Estimated by a model fitted to DFT

{"formula": "Im-3m Ta(110) on I4/mmm Th2N2Te(103)", "xc": "ML-estimated r²SCAN+rVV10", "remark": "this method failed a lab check: work of separation", "work of separation [J/m²]": 2.2}
{"formula": "Pbam Ti9Se2(010) on P63/m Nb3Se4(10-10)", "xc": "ML-estimated r²SCAN+rVV10", "work of separation [J/m²]": 1.5}
{"formula": "Fm-3m Ir(110) on Fm-3m La(100)", "xc": "ML-estimated r²SCAN+rVV10", "work of separation [J/m²]": 4.5}
{"formula": "ZrB2(10-11) on NdPt2(110)", "xc": "ML-estimated r²SCAN+rVV10", "work of separation [J/m²]": 3.4}
{"formula": "Pnma Pd3B(010) on Pm-3m LaZn(110)", "xc": "ML-estimated r²SCAN+rVV10", "work of separation [J/m²]": 3.1}
{"formula": "I4/m Zr5Te4(110) on P4/nmm BaHCl(001)", "xc": "ML-estimated r²SCAN+rVV10", "remark": "this method failed a lab check: work of separation", "work of separation [J/m²]": 0.3}
{"formula": "TiRu(111) on Re(10-11)", "xc": "ML-estimated r²SCAN+rVV10", "work of separation [J/m²]": 5}
{"formula": "I4/mcm SrS2(001) on Pnma BaCeO3(001)", "xc": "ML-estimated r²SCAN+rVV10", "work of separation [J/m²]": 1}